Estimates from a network trained on simulations for materials that may not exist (not first-principles results):

Compound, Functional, Remark, Density [g cm⁻³]
a-Cu18Si17Zn23Zr42, ML-r²SCAN, a learned potential made the glass, 6.62
non-crystalline Ag13S48Sb39, ML-r²SCAN+rVV10, a learned potential made the glass, 4.87
non-crystalline Zr0.36Ti0.36Zn0.19Hf0.09O1.81, ML-r²SCAN+rVV10, a learned potential made the glass, 5.40
non-crystalline Zr0.71La0.29O1.855, ML-r²SCAN+rVV10, a learned potential made the glass, 5.72
non-crystalline Al13S12Se64Te11, ML-r²SCAN+rVV10, a learned potential made the glass, 4.06
amorphous Ge34Zn30Zr19Si17 oxide, ML-r²SCAN+rVV10, a learned potential made the glass, 4.46
a-As37Ga63, ML-r²SCAN+rVV10, a learned potential made the glass, 5.35
amorphous Zn42Ga33In25 oxide, ML-r²SCAN+rVV10, a learned potential made the glass, 5.82
amorphous Fe82B15Ta3, ML-r²SCAN, a learned potential made the glass, 7.91
non-crystalline Al0.58B0.42O1.5, ML-r²SCAN+rVV10, a learned potential made the glass, 2.66
non-crystalline Cu19P14Si67, ML-r²SCAN, a learned potential made the glass, 3.91
non-crystalline As32S26Sb24Se18, ML-r²SCAN+rVV10, a learned potential made the glass, 4.48
amorphous Al79La21 oxide, ML-r²SCAN+rVV10, a learned potential made the glass, 4.01
non-crystalline Ta0.75Si0.12Zr0.07Hf0.06O2.375, ML-r²SCAN+rVV10, a learned potential made the glass, 6.86
non-crystalline La0.46Si0.42Zr0.12OxNy (N/(N+O) = 0.4), ML-r²SCAN+rVV10, a learned potential made the glass, 5.06
a-Al78B9Si13, ML-r²SCAN, a learned potential made the glass, 3.40